Approximate values from a learned model for materials that may not exist.

K2Ca3V2O8(OH)2 (C2/m, #12) by ML-r²SCAN+U shifted to the HSE06 gap -> n∞ 1.8